Machine-learning estimates, not calculations

Pd₂B(110)/SnS(100) interface by estimated r2SCAN+rVV10 (remark: this method failed a lab check: work of separation) => work of separation 1.12 J m⁻²
Cr₅B₃(112)/Pt₃Ge₂(001) interface by estimated r2SCAN+rVV10 => work of separation 3.61 J m⁻²
AlB₂(101̄1)/ScNi₂(111) interface by estimated r2SCAN+rVV10 => work of separation 4.09 J m⁻²
Ta-terminated aluminium diboride-type TaB₂(0001) covered by Al₃Sc(111) by estimated r2SCAN+rVV10 (remark: this method has passed no lab check, and failed one on pairs that react) => work of separation 3.98 J m⁻²
Cu₂SnTe₃(010)/LaSe(100) interface by estimated r2SCAN+rVV10 => work of separation 0.96 J m⁻²
MoGe₂(001)/Fe(110) interface by estimated r2SCAN+rVV10 => work of separation 3.9 J m⁻²
Al(100)/Zr₅Al₃C(0001) interface by estimated r2SCAN+rVV10 => work of separation 2.86 J m⁻²
NdS(100)/Fe₂B(101) interface by estimated r2SCAN+rVV10 => work of separation 1.87 J m⁻²
RhTe(101̄0)/ZrSi₂(010) interface by estimated r2SCAN+rVV10 => work of separation 2.07 J m⁻²
YGe₃(021)/TaN(101̄0) [P6̄2m] interface by estimated r2SCAN+rVV10 => work of separation 2.65 J m⁻²
K₃AuO(110)/Cu₂CdGeTe₄(110) interface by estimated r2SCAN+rVV10 => work of separation 0.77 J m⁻²
YSe(100)/PbBr₂(001) interface by estimated r2SCAN+rVV10 (remark: this method failed a lab check: work of separation) => work of separation 0.61 J m⁻²
AgBr(110)/rhombohedral Al₂O₃(0001) interface by estimated r2SCAN+rVV10 => work of separation 0.94 J m⁻²
WC(101̄1)/Cd(101̄1) interface by estimated r2SCAN+rVV10 => work of separation 2.42 J m⁻²
I4/mmm Pt2Si(100) on Pm-3m YMg(100) by estimated r2SCAN+rVV10 => work of separation 3.78 J m⁻²
Nb₃Te(111)/NbSi₂(0001) interface by estimated r2SCAN+rVV10 => work of separation 3.77 J m⁻²
I-4 ZnIn2Se4(100) on I4/mmm Sr3Ti2O7(001) by estimated r2SCAN+rVV10 => work of separation 0.24 J m⁻²
R-3m PtTe(0001) on Pm-3m Fe4N(111) by estimated r2SCAN+rVV10 => work of separation 2.02 J m⁻²
ScAl₃(111)/YCu₅(101̄0) interface by estimated r2SCAN+rVV10 => work of separation 2.7 J m⁻²
SrSe(100)/KLaS₂(101̄4) interface by estimated r2SCAN+rVV10 => work of separation 0.94 J m⁻²
PbSe(110)/Sc₂S₃(001) interface by estimated r2SCAN+rVV10 => work of separation 0.7 J m⁻²
Nb₂C(100)/BaBr₂(101) interface by estimated r2SCAN+rVV10 (remark: this method failed a lab check: work of separation) => work of separation 1.15 J m⁻²
NaScO₂(0001)/CaHBr(001) interface by estimated r2SCAN+rVV10 => work of separation 0.24 J m⁻²
tungsten carbide-type MoC(101̄0) covered by CuZn(110) by estimated r2SCAN+rVV10 (remark: this method has passed no lab check, and failed one on pairs that react) => work of separation 3.24 J m⁻²
wolframite-type MgWO₄(010) covered by Ce(111) by estimated r2SCAN+rVV10 (remark: this method failed a lab check: a work of adhesion's change between two substrates) => work of separation 1.68 J m⁻²
Au(110)/LaPd₃(100) interface by estimated r2SCAN+rVV10 => work of separation 2.99 J m⁻²
Ti-terminated 211 MAX-type Ti₂GaC(0001) covered by Rh(001) by estimated r2SCAN+rVV10 (remark: this method has passed no lab check, and failed one on pairs that react) => work of separation 6.4 J m⁻²
Fd-3m LaRh2(110) on P63/mmc Ti(10-11) by estimated r2SCAN+rVV10 => work of separation 4.51 J m⁻²
FeSi-type RhSi(001) covered by Os(0001) by estimated r2SCAN+rVV10 (remark: this method has passed no lab check, and failed one on pairs that react) => work of separation 4.05 J m⁻²
MoSi₂(110)/Ca(111) interface by estimated r2SCAN+rVV10 => work of separation 2.15 J m⁻²
I4/mmm BaO2(001) on C2/m As2Te3(001) by estimated r2SCAN+rVV10 => work of separation 0.5 J m⁻²
Y(0001) on WO3(010) (monoclinic tungsten trioxide structure) by estimated r2SCAN+rVV10 (remark: this method failed a lab check: a work of adhesion's change between two substrates) => work of separation 3.84 J m⁻²